Estimated by a model fitted to DFT

We ran surrogate DFT-HSE06 on N on O's site next to Se on O's site in alpha-Al2O3 (space group R-3c) and found that its binding energy (positive if they attract) (N_O(0) + Se_O(+1) → N_O–Se_O(+1)) is 1.33 eV.

We ran ML-predicted DFT-HSE06 on Fe on Sn's site next to interstitial H in rutile SnO2 (space group P42/mnm) and found that its binding energy (positive if they attract) (Fe_Sn(+1) + H_i(+1) → Fe_Sn–H_i(+2)) is -0.26 eV.

We ran ML-predicted DFT-HSE06 on a sodium–germanium defect pair (Na_{Si}–Ge_{Si}) in α-quartz silicon dioxide (space group P3221) and found that its binding energy (positive if they attract) (between neutral defects) is 0.54 eV.

When S on N's site next to a vacancy of Ga in wurtzite GaN (space group P63mc) is calculated with ML-estimated DFT-HSE06, the binding energy (positive if they attract) (Fermi level at the conduction band's bottom) is 2.9 eV.

We ran ML-predicted DFT-HSE06 on a tin–sulfur defect pair (Sn_{Mg}–S_{O}) in rock-salt magnesia and found that its binding energy (positive if they attract) (S_O(0) + Sn_Mg(-1) → S_O–Sn_Mg(-1)) is 0.52 eV.

When an yttrium–molybdenum defect pair (Y_{Al}–Mo_{Al}) in wurtzite aluminum nitride is calculated with ML-predicted DFT-HSE06, the binding energy (positive if they attract) (Mo_Al(0) + Y_Al(0) → Mo_Al–Y_Al(0)) is 0.2 eV.

We ran ML-predicted DFT-HSE06 on a chlorine–chlorine defect pair (Cl_{i}–Cl_{i}) in rhombohedral perovskite LAO and found that its binding energy (positive if they attract) (Cl_i(+1) + Cl_i(+1) → Cl_i–Cl_i(+2)) is 0.9 eV.

We ran ML-predicted DFT-HSE06 on a copper–selenium defect pair (Cu_{i}–Se_{O}) in cubic scandia and found that its binding energy (positive if they attract) (Se_O(+4) + Cu_i(+2) → Se_O–Cu_i(+6)) is -1.53 eV.

We ran ML-predicted DFT-HSE06 on a sodium–vacancy defect pair (Na_{i}–V_{O}) in tetragonal germania and found that its binding energy (positive if they attract) (v_O(0) + Na_i(+1) → v_O–Na_i(+1)) is 0.69 eV.

When Ag on Hf's site next to a vacancy of Hf in monoclinic HfO2 (space group P21/c) is calculated with ML-DFT-HSE06, the binding energy (positive if they attract) (Ag_Hf(-2) + v_Hf(0) → Ag_Hf–v_Hf(-2)) is 1.16 eV.

When a chromium–silver defect pair (Cr_{i}–Ag_{Ge}) in alpha-germanium is calculated with surrogate DFT-HSE06, the binding energy (positive if they attract) (Ag_Ge(0) + Cr_i(+1) → Ag_Ge–Cr_i(+1)) is 1.32 eV.

When Ga on W's site next to Re on W's site in 2H-WS2 (space group P63/mmc) is calculated with ML-estimated DFT-HSE06, the binding energy (positive if they attract) (Ga_W(-2) + Re_W(+1) → Ga_W–Re_W(-1)) is 1.01 eV.